{"formula": "Ni₂Ir", "sg": "P-3m1, No. 164", "xc": "ML-r²SCAN", "intraband plasma frequency [eV]": 6.52}
{"formula": "Ga2CoB4Pb", "sg": "Pmma", "xc": "ML-r²SCAN", "intraband plasma frequency [eV]": 4.00}
{"formula": "Ca₂AuAgZn₂", "sg": "Ibam, No. 72", "xc": "ML-r²SCAN", "intraband plasma frequency [eV]": 4.45}
{"formula": "Ba₆Mg₄Be₃Zn", "sg": "P2₁/m, No. 11", "xc": "ML-r²SCAN", "intraband plasma frequency [eV]": 1.92}
{"formula": "Zr₆PSb₂Se₃", "sg": "C2/m, No. 12", "xc": "ML-r2SCAN+rVV10", "intraband plasma frequency [eV]": 2.98}
{"formula": "Zn₂Cu₄Sb₆Pd₃", "sg": "R3m, No. 160", "xc": "ML-r2SCAN, from the Fermi surface", "average plasma frequency [eV]": 5.25}
{"formula": "La6MoIr5", "sg": "Cmmm", "xc": "ML-r²SCAN", "intraband plasma frequency [eV]": 3.55}
{"formula": "Ce₃Mg₂Ga₄Ni₂Pt₃", "sg": "Cmmm, No. 65", "xc": "ML-r²SCAN", "intraband plasma frequency [eV]": 2.64}
{"formula": "KBa₃Am₄S₈", "sg": "C2, No. 5", "xc": "ML-r2SCAN+rVV10", "intraband plasma frequency [eV]": 0.88}
{"formula": "La₆MgZn₂", "sg": "Immm, No. 71", "xc": "ML-r²SCAN", "intraband plasma frequency [eV]": 1.75}
{"formula": "Mn₂Pt₈Si", "sg": "Immm, No. 71", "xc": "ML-r²SCAN", "intraband plasma frequency [eV]": 3.39}
{"formula": "SrLa₂In₈PtAu₅", "sg": "Pmmn, No. 59", "xc": "ML-r²SCAN", "intraband plasma frequency [eV]": 3.71}
{"formula": "Mg₄AuHg", "sg": "Pmc2₁, No. 26", "xc": "ML-r²SCAN", "intraband plasma frequency [eV]": 5.94}
{"formula": "Co5Sn3SbTe4Pd15", "sg": "P1", "xc": "ML-r²SCAN", "intraband plasma frequency [eV]": 2.33}
{"formula": "V₃PdCa₂", "sg": "Pmc2₁, No. 26", "xc": "ML-r²SCAN", "intraband plasma frequency [eV]": 1.68}
{"formula": "Er2Hf3Sc4Se12", "sg": "Fmmm", "xc": "ML-r2SCAN+rVV10", "intraband plasma frequency [eV]": 3.23}
{"formula": "ScZrPd₂", "sg": "R-3c, No. 167", "xc": "ML-r²SCAN", "intraband plasma frequency [eV]": 4.39}
{"formula": "Ti₃B₂", "sg": "P4/mbm, No. 127", "xc": "ML-r2SCAN, from the Fermi surface", "average plasma frequency [eV]": 3.56}
{"formula": "MnNi₅Zn₄", "sg": "Pmmm, No. 47", "xc": "ML-r²SCAN", "intraband plasma frequency [eV]": 4.54}
{"formula": "Ba₃Ga₂Ni₁₃AgPb₃", "sg": "Pnma, No. 62", "xc": "ML-r²SCAN", "intraband plasma frequency [eV]": 2.09}
{"formula": "Zr₆Bi₂As", "sg": "P-62m, No. 189", "xc": "ML-r²SCAN", "intraband plasma frequency [eV]": 2.16}
{"formula": "FeNiGeN", "sg": "P4/nmm, No. 129", "xc": "ML-r²SCAN", "intraband plasma frequency [eV]": 2.76}
{"formula": "La₃Al₈Ni₃Pd₄", "sg": "P4mm, No. 99", "xc": "ML-r²SCAN", "intraband plasma frequency [eV]": 4.08}
{"formula": "ZrRh₂Zn", "sg": "P4/mmm, No. 123", "xc": "ML-r²SCAN", "intraband plasma frequency [eV]": 2.77}
{"formula": "Mg₆InGa₆", "sg": "Immm, No. 71", "xc": "ML-r²SCAN", "intraband plasma frequency [eV]": 6.55}
{"formula": "KPu₂S₆", "sg": "Immm, No. 71", "xc": "ML-r2SCAN+rVV10", "intraband plasma frequency [eV]": 1.09}
{"formula": "scandium sesquitelluride", "sg": "P2/m, No. 10", "xc": "ML-r2SCAN+rVV10", "intraband plasma frequency [eV]": 0.93}
{"formula": "Au₈Ge₇P₉", "sg": "Fmmm, No. 69", "xc": "ML-r²SCAN", "intraband plasma frequency [eV]": 2.86}
{"formula": "LiAgZn₁₄", "sg": "Amm2, No. 38", "xc": "ML-r²SCAN", "intraband plasma frequency [eV]": 7.38}
{"formula": "MnPtZn2", "sg": "Pmmn", "xc": "ML-r²SCAN", "intraband plasma frequency [eV]": 5.14}
{"formula": "Hf14Sc4Mn3N10", "sg": "P-4", "xc": "ML-r²SCAN", "intraband plasma frequency [eV]": 1.88}
{"formula": "Ti₃Ni₇", "sg": "C2/m, No. 12", "xc": "ML-r²SCAN", "intraband plasma frequency [eV]": 2.52}